Surrogate-model predictions

Compound  Symmetry  System  Method  Result
o-HfO2  Pca21  In at a Hf site next to interstitial Ni  ML-HSE06  E_B (neutral) 3.13 eV
Si-I  -  substitutional In on the Si site as a nearest neighbour of Cd on the Si sublattice  ML-predicted HSE06  association energy for Cd_Si(0) + In_Si(0) → Cd_Si–In_Si(0) 1.39 eV